Estimated by a model fitted to DFT

Within ML-predicted r²SCAN+rVV10, tetragonal FePt (001) deposited on orthorhombic ZrPtGe (001) is found to have a separation work of 4.31 J m-2.
Within ML-predicted r²SCAN+rVV10, B2 HoMg (110) deposited on cubic Na2Se (110) (remark: this method failed a lab check: work of separation) is found to have a separation work of 0.85 J m-2.
cubic Ir (110) deposited on tetragonal SnO (001) was studied in ML-predicted r²SCAN+rVV10 (remark: this method failed a lab check: work of separation), where its separation work equals 2.31 J m-2.
a film of Ti (0001) on TaB (111) was studied in ML-predicted r²SCAN+rVV10 (remark: this method has passed no lab check, and failed one on pairs that react), where its ideal work of separation (W_sep) equals 5.2 J m-2.
Pm-3m PdCu3(110) on R-3 ZnTiO3(0001) was studied in ML-predicted r²SCAN+rVV10 (remark: this method failed a lab check: work of separation), where its separation work equals 1.56 J m-2.
R-3m LiPb(11-20) on P-6m2 ZrTe(10-10) was studied in ML-predicted r²SCAN+rVV10, where its separation work equals 0.54 J m-2.
cubic Rb2Te (110) deposited on tetragonal ZnCN2 (110) was studied in ML-predicted r²SCAN+rVV10, where its separation work equals 0.62 J m-2.
Within ML-predicted r²SCAN+rVV10, P21/m Ta2Se3(10-1) on Cmc21 Sr2Nb2O7(010) (remark: this method failed a lab check: work of separation) is found to have a separation work of 0.33 J m-2.
Within ML-predicted r²SCAN+rVV10, hexagonal FeSn (10-10) deposited on cubic BaNbO3 (110) is found to have a separation work of 0.97 J m-2.
B2 TbMg (111) deposited on orthorhombic SrCaSn (100) was studied in ML-predicted r²SCAN+rVV10 (remark: this method failed a lab check: work of separation), where its separation work equals 1.34 J m-2.
Within ML-predicted r²SCAN+rVV10, hexagonal MoN (10-10) deposited on defect chalcopyrite ZnAl2Se4 (001) (remark: this method failed a lab check: work of separation) is found to have a separation work of 0.97 J m-2.
P4/mbm Ta3B2(110) on P63/mmc InGaO3(0001) was studied in ML-predicted r²SCAN+rVV10 (remark: this method failed a lab check: work of separation), where its separation work equals 3.29 J m-2.
Within ML-predicted r²SCAN+rVV10, orthorhombic NiSi (111) deposited on cubic PdCu3 (110) is found to have a separation work of 3.94 J m-2.
cubic CdTe (100) deposited on cubic LaP (100) was studied in ML-predicted r²SCAN+rVV10, where its separation work equals 0.66 J m-2.
Within ML-predicted r²SCAN+rVV10, hexagonal Pt2Ge (10-10) deposited on tetragonal Nb3Si2 (100) is found to have a separation work of 4.8 J m-2.
orthorhombic CaZrO3 (100) deposited on rhombohedral AgScO2 (0001) was studied in ML-predicted r²SCAN+rVV10, where its separation work equals 0.94 J m-2.